A fitted model's guesses for possibly hypothetical materials (not first-principles results).

[ML-HSE06 with spin–orbit coupling] Hg0.5625Zn0.4375S0.9375Te0.0625/In0.4375Al0.1875Ga0.375P interface, (110) orientation, at the in-plane lattice constant of GaAs (remark: this method failed a lab check): ΔE_v (Hg0.5625Zn0.4375S0.9375Te0.0625 relative to In0.4375Al0.1875Ga0.375P) = -0.18 eV